Values estimated by a neural network for materials that may not exist (not simulated directly):

[ML-r2SCAN+rVV10 with HSE06 band edges] Fd-3m Pd13Te3(100) on Pnma Sr3SiO(010) (remark: this method failed a lab check): barrier height ΦBn = 0.9 eV